Crystal  Symmetry  Functional  Result
O7Tb3V  Cmcm  ML-r²SCAN  K0 165 GPa
Li2BaF4  Pnma  ML-r2SCAN+rVV10  K0 59 GPa
RbBa2IO6  R-3  ML-r²SCAN  me* 0.61 m_e
In6O12SnY  R-3  ML-r²SCAN  electron-phonon resistivity at 300 K 20.4 μΩ·cm
Cl6OSc4  P6_3mc  ML-r²SCAN  ε(0) 11.1
C3MoV3(001)  Cmcm  ML-r²SCAN  workfunction 4.18 eV
K2USnO6  Fm-3m  ML-HSE06, on the structure from HSEsol  high-frequency dielectric constant (HSE06) 3.91
Ag4LaMn5O15  C2/m  ML-r2SCAN+U  estimated bandgap energy 0.00 eV